ML-r2SCAN with HSE06 band edges predicts that a vacant H site in Be1 H4 Rb2 (space group Pnma) (remark: further charges may be stable) has a transition level above valence band (+1/0) of 3.28 eV.
ML-HSE06 gives a Ba dopant on a K site in K1 O6 Sb1 Te1 (space group P312) (remark: further charges may be stable) a transition level above valence band (+1/0) of 4.28 eV.